Rough figures, taken from calculations and perturbed at random

## α-Al2O3, H_i-H_i complex
approximate HSE06 results
+2/0 transition level relative to the CBM (downward): 3.59 eV

## silicon, Zn on Si's site
approximate HSE06 results
remark: at or just beyond a band edge in HSE06
location of ε(+1/0) above the valence band edge: -0.11 eV

## monoclinic HfO2, Al at a site normally held by Hf as a nearest neighbour of La substituting for Hf
approximate HSE06 results
remark: the host may rearrange around Al_Hf–La_Hf(0)
energy lowering upon pairing, Al_Hf(0) + La_Hf(0) → Al_Hf–La_Hf(0): 1.5 eV

## zinc-blende GaAs, complex of the Cu-on-Ga substitution and the Mg_Ga substitutional defect at nearest-neighbour separation
approximate HSE06 results
-1/-2 ionization level above the VBM: 0.38 eV